A machine-learned model estimated all of the following values to approximate the stated functional; they are not calculations or measurements. Some random noise has been added.

Going by surrogate r2SCAN+rVV10, the work of separation (relaxed, with the impurity staying on whichever surface gives the lower energy) for an overlayer of Cu3Au(111) on Co2Si-type Ni2Si(101) with Al at a dose of 7.4e14 cm^-2 at the buried interface (remark: this method has passed no lab check, and failed one on pairs that react) should be about 3.3 J/m².
For Ag(001) deposited over 5.7 atoms/nm² of Cr on W-ended tungsten carbide-type WC(0001) (remark: not checked against measurements), the work of separation (relaxed, with the impurity staying on whichever surface gives the lower energy) expected from surrogate r2SCAN is 2.42 J/m2.
For the Sb(0001)/C-ended W2C(110) (ζ-Fe2N structure) interface with Cr at 4.2 atoms per nm² (remark: this method has passed no lab check, and failed one on pairs that react), we find the surrogate r2SCAN+rVV10 relaxed film-substrate work of separation to be 1.5 J/m2.
[surrogate r2SCAN+rVV10] The relaxed film-substrate work of separation for Bi(0001) deposited over 13.0 atoms/nm² of O on LaScO3(010) (orthorhombic perovskite structure) (remark: this method failed a lab check: a work of adhesion's change between two substrates) is about 1.4 J/m².
In the surrogate r2SCAN+rVV10 description of the interface between CoAl(110) and WSi-ended W5Si3(110) (W5Si3 structure) containing 2.2 N atoms per square nanometre (remark: this method has passed no lab check, and failed one on pairs that react), the relaxed separation work is about 3.4 J/m².
In the case of α-MoB-type MoB(112) coated with Y(0001), with N at a coverage of 1.60 ML at the boundary (remark: not checked against measurements), the interfacial work of separation (both surfaces relaxed, impurity retained by the one that binds it more strongly) from surrogate r2SCAN is 2.02 J/m2.
[surrogate r2SCAN+rVV10] The work of adhesion (energy per area to part the interface into relaxed surfaces, leaving the impurity where the energy is lower) for Pd(111) in contact with wurtzite-type ZnO(10-10) across an interface containing Cl at 9.0 atoms per nm² (remark: this method failed a lab check: a work of adhesion's change between two substrates) is 0.7 J/m2.
Turning to the Tl(0001)/SiO2(001) (α-cristobalite structure) junction incorporating 1.08 ML of N (remark: not checked against measurements), the surrogate r2SCAN relaxed work of separation (impurity left on the energetically preferred surface) amounts to 0.2 J/m2.
